# Learned estimates of DFT results for materials that may not exist (not calculations)

When a film of ZrCr2 on O-terminated diamond(110) is calculated with ML-r2SCAN with HSE06 band edges (remark: this method failed a lab check), the electron barrier is 3.15 eV.
We ran ML-r2SCAN with HSE06 band edges on VPt2 on β-Ga2O3(001) (remark: this method failed a lab check) and found that its electron barrier is 0.41 eV.
We ran ML-r2SCAN with HSE06 band edges on a film of divanadium carbide on zinc oxide (10-10) (remark: this method failed a lab check) and found that its electron barrier is -0.11 eV.
When Ta3Au on ZnO(000-1) is calculated with ML-r2SCAN with HSE06 band edges (remark: this method failed a lab check), the electron barrier is 0.18 eV.
When Ta5As4 on N-terminated diamond(111) is calculated with ML-r2SCAN with HSE06 band edges (remark: this method failed a lab check), the electron barrier is 1.01 eV.
We ran ML-r2SCAN with HSE06 band edges on a film of AuCu on zinc oxide (000-1) (remark: this method failed a lab check) and found that its electron barrier is 0.74 eV.
When a film of Pd5In3 on β-Ga2O3(001) is calculated with ML-r2SCAN with HSE06 band edges (remark: this method failed a lab check), the electron barrier is 1.11 eV.
When a film of titanium monoboride on 4H-SiC(000-1) is calculated with ML-r2SCAN with HSE06 band edges (remark: this method failed a lab check), the electron barrier is 0.91 eV.
When a film of Zr5Pb3 on gallium arsenide (110) is calculated with ML-r2SCAN with HSE06 band edges (remark: this method failed a lab check), the electron barrier is 0.49 eV.
We ran ML-r2SCAN with HSE06 band edges on a film of erbium dihydride on silicon(110) (remark: this method failed a lab check; 4f levels left out) and found that its electron barrier is 0.33 eV.
We ran ML-r2SCAN with HSE06 band edges on Ca2In on Cd2SeTe(110) (remark: this method failed a lab check) and found that its electron barrier is -0.39 eV.
When Y5Sn3 on GaN(10-10) is calculated with ML-r2SCAN with HSE06 band edges (remark: this method failed a lab check), the electron barrier is 0.86 eV.
When ZrSi on O-terminated diamond(110) is calculated with ML-r2SCAN with HSE06 band edges (remark: this method failed a lab check), the electron barrier is 3.10 eV.
We ran ML-r2SCAN with HSE06 band edges on a film of YRh5 on AlGaSb2(110) (remark: this method failed a lab check) and found that its electron barrier is 0.46 eV.
When a film of diiridium phosphide on zinc sulfide (001) is calculated with ML-r2SCAN with HSE06 band edges (remark: this method failed a lab check), the electron barrier is 1.42 eV.
When a film of strontium on N-terminated diamond(110) is calculated with ML-r2SCAN with HSE06 band edges (remark: this method failed a lab check), the electron barrier is 2.17 eV.
We ran ML-r2SCAN with HSE06 band edges on a film of WNi4 on 4H-SiC(000-1) (remark: this method failed a lab check) and found that its electron barrier is 1.33 eV.
We ran ML-r2SCAN with HSE06 band edges on a film of Pd2B on silicon(100), with Zn segregation (remark: this method failed a lab check) and found that its electron barrier is 0.58 eV.
When MoNi4 on F-terminated diamond(110) is calculated with ML-r2SCAN with HSE06 band edges (remark: this method failed a lab check), the electron barrier is 0.98 eV.
We ran ML-r2SCAN with HSE06 band edges on a film of MoNi3 on germanium(100) (remark: this method failed a lab check) and found that its electron barrier is 0.58 eV.
We ran ML-r2SCAN with HSE06 band edges on ScAu on O-terminated diamond(110) (remark: this method failed a lab check) and found that its electron barrier is 3.66 eV.
We ran ML-r2SCAN with HSE06 band edges on a film of Re2P on zinc oxide (000-1) (remark: this method failed a lab check) and found that its electron barrier is 0.27 eV.
When a film of WNi4 on AlGaSb2(110) is calculated with ML-r2SCAN with HSE06 band edges (remark: this method failed a lab check), the electron barrier is 0.43 eV.
When Sn on ZnSe(110) is calculated with ML-r2SCAN with HSE06 band edges (remark: this method failed a lab check), the electron barrier is 0.85 eV.